Machine-learning estimates, not calculations

We ran ML-predicted HSE06 on As on Ga's site next to Cl on As's site in zinc-blende GaAs [F-43m] (remark: shallow levels aren't counted) and found that its E_CBM - E(2+/+) is 0.49 eV.

When P incorporated on the Al sublattice next to Li at an interstitial site (P_Al–Liᵢ) in aluminium arsenide is calculated with ML-estimated HSE06 (remark: shallow levels aren't counted), the E_CBM - E(3+/+) is 1.51 eV.

We ran ML-estimated HSE06 on C incorporated on the O sublattice next to F incorporated on the O sublattice (CO–FO) in rutile titanium(IV) oxide (remark: shallow levels aren't counted) and found that its E_CBM - E(7+/5+) is 1.45 eV.

We ran surrogate HSE06 on interstitial Cl next to interstitial P in zinc-blende InP [F-43m] (remark: shallow levels aren't counted) and found that its E_CBM - E(2+/0) is 0.71 eV.

When C incorporated on the Ga sublattice next to Ge incorporated on the Ga sublattice (CGa–GeGa) in monoclinic gallia is calculated with ML-estimated HSE06 (remark: shallow levels aren't counted), the E_CBM - E(2+/0) is 0.25 eV.

When C incorporated on the N sublattice next to Sr incorporated on the Ga sublattice (CN–SrGa) in gallium mononitride is calculated with surrogate HSE06 (remark: shallow levels aren't counted), the E_CBM - E(−/2−) is 0.82 eV.

We ran estimated HSE06 on Al on Zr's site next to Nb on Zr's site in ZrSiO4 [I41/amd] (remark: shallow levels aren't counted) and found that its E_CBM - E(+/0) is 5.94 eV.

We ran ML-HSE06 on Li incorporated on the Al sublattice next to Mn at an interstitial site (Li_Al–Mnᵢ) in aluminium nitride (remark: shallow levels aren't counted) and found that its E_CBM - E(−/2−) is 0.83 eV.

We ran surrogate HSE06 on Li incorporated on the Al sublattice next to S incorporated on the O sublattice (LiAl–SO) in theta-aluminium oxide (remark: shallow levels aren't counted) and found that its E_CBM - E(3+/2+) is 5.33 eV.

We ran estimated HSE06 on P incorporated on the In sublattice next to Si incorporated on the In sublattice (PIn–SiIn) in c-indium sesquioxide (remark: shallow levels aren't counted) and found that its E_CBM - E(3+/+) is 0.23 eV.

When N incorporated on the O sublattice next to F at an interstitial site (N_O–Fᵢ) in bixbyite yttrium(III) oxide is calculated with ML-estimated HSE06 (remark: shallow levels aren't counted), the E_CBM - E(+/0) is 3.41 eV.

When Na at an interstitial site next to Ni at an interstitial site (Naᵢ–Niᵢ) in cubic diamond (carbon) is calculated with ML-estimated HSE06 (remark: shallow levels aren't counted), the E_CBM - E(0/−) is 0.21 eV.

When B on Zr's site next to Lu on Zr's site in monoclinic ZrO2 [P21/c] is calculated with ML-HSE06 (remark: shallow levels aren't counted), the E_CBM - E(0/2−) is 3.82 eV.

When a missing Hf atom next to vanadium at an interstitial site in ferroelectric orthorhombic hafnium dioxide is calculated with ML-predicted HSE06 (remark: shallow levels aren't counted), the E_CBM - E(3−/4−) is 0.74 eV.

When W incorporated on the Hf sublattice next to Li at an interstitial site (W_Hf–Liᵢ) in ordered Hf₀.₅Zr₀.₅O₂ [#7] (modeled as an ordered alloy) is calculated with estimated HSE06 (remark: shallow levels aren't counted), the E_CBM - E(3+/2+) is 2.58 eV.

When Se incorporated on the O sublattice next to Sr incorporated on the Si sublattice (SeO–SrSi) in alpha-quartz silicon(IV) oxide [#154] is calculated with ML-predicted HSE06 (remark: shallow levels aren't counted), the E_CBM - E(−/2−) is 2.97 eV.

When I incorporated on the O sublattice next to Na incorporated on the Zn sublattice (IO–NaZn) in zinc monoxide is calculated with ML-predicted HSE06 (remark: shallow levels aren't counted), the E_CBM - E(+/0) is 1.74 eV.

When C incorporated on the Hf sublattice next to Mo incorporated on the Hf sublattice (CHf–MoHf) in hafnon (hafnium(IV) silicate) is calculated with estimated HSE06 (remark: shallow levels aren't counted), the E_CBM - E(2−/3−) is 1.71 eV.

When B on Zn's site next to interstitial C in zinc-blende ZnS [F-43m] is calculated with surrogate HSE06 (remark: shallow levels aren't counted), the E_CBM - E(2+/+) is 2.79 eV.

We ran surrogate HSE06 on Mn on B's site next to interstitial Mn in h-BN [P63/mmc] (remark: shallow levels aren't counted) and found that its E_CBM - E(2+/+) is 4.92 eV.

When Br on S's site next to C on S's site in 2H-WS2 [P63/mmc] is calculated with ML-predicted HSE06 (remark: shallow levels aren't counted), the E_CBM - E(0/−) is 0.63 eV.

We ran ML-HSE06 on S incorporated on the P sublattice next to a missing Ga atom (SP–VGa) in gallium monophosphide (remark: shallow levels aren't counted) and found that its E_CBM - E(0/−) is 1.75 eV.

When W incorporated on the Ca sublattice next to Y incorporated on the Ca sublattice (WCa–YCa) in calcium difluoride [#225] is calculated with surrogate HSE06 (remark: shallow levels aren't counted), the E_CBM - E(−/2−) is 0.79 eV.

When Si incorporated on the In sublattice next to a native O interstitial (Si_In–Oᵢ) in indium gallium zinc oxide [#10] (modeled as an ordered alloy) is calculated with ML-predicted HSE06 (remark: shallow levels aren't counted), the E_CBM - E(2+/+) is 2.65 eV.

We ran ML-HSE06 on B incorporated on the Ge sublattice next to Be incorporated on the Ge sublattice (BGe–BeGe) in α-quartz germanium oxide [#152] (remark: shallow levels aren't counted) and found that its E_CBM - E(2−/3−) is 1.43 eV.

When As incorporated on the Be sublattice next to Ga incorporated on the Be sublattice (AsBe–GaBe) in bromellite (beryllium monoxide) is calculated with ML-estimated HSE06 (remark: shallow levels aren't counted), the E_CBM - E(3+/2+) is 7.78 eV.

We ran ML-predicted HSE06 on Nb incorporated on the Si sublattice next to K at an interstitial site (Nb_Si–Kᵢ) in beta-trisilicon tetranitride (remark: shallow levels aren't counted) and found that its E_CBM - E(+/0) is 2.43 eV.

We ran ML-predicted HSE06 on Te incorporated on the Si sublattice next to O at an interstitial site (Te_Si–Oᵢ) in 4H-carborundum (remark: shallow levels aren't counted) and found that its E_CBM - E(0/2−) is 0.11 eV.

We ran ML-estimated HSE06 on Al on Si's site next to interstitial vanadium (V, which isn't a vacancy) in diamond cubic Si [Fd-3m] (remark: shallow levels aren't counted) and found that its E_CBM - E(2+/+) is 1.12 eV.

We ran estimated HSE06 on C incorporated on the Mo sublattice next to Y incorporated on the Mo sublattice (CMo–YMo) in molybdenite (molybdenum(IV) sulfide) [#194] (remark: shallow levels aren't counted) and found that its E_CBM - E(−/2−) is 0.72 eV.

When Si incorporated on the La sublattice next to Li at an interstitial site (Si_La–Liᵢ) in hexagonal lanthanum(III) oxide is calculated with surrogate HSE06 (remark: shallow levels aren't counted), the E_CBM - E(2+/0) is 0.79 eV.

When Li incorporated on the B sublattice next to Cu at an interstitial site (Li_B–Cuᵢ) in zinc-blende boron monoarsenide is calculated with estimated HSE06 (remark: shallow levels aren't counted), the E_CBM - E(0/−) is 1.4 eV.